ML-r2SCAN+rVV10 gives Sr/Be site exchange in BeCaSr₂Se₄ (P2/m, monoclinic) (charge: 0) a close anti-site pair energy of 1.42 eV.

ML-r2SCAN with HSE06 band edges gives gadolinium monosilicide on a c-BN (110) substrate (remark: this method failed a lab check; 4f levels left out) an n-type barrier height of 2.51 eV.

ML-r2SCAN gives V3Pd on Ge(110) an interfacial energy of 0.48 J/m².

ML-r2SCAN+rVV10, quasi-harmonic to first order gives Ta3Te4N2 (C2/m) a direction-averaged linear expansion coefficient αL(300 K) computed with the r2SCAN functional of 12.8 10⁻⁶/K.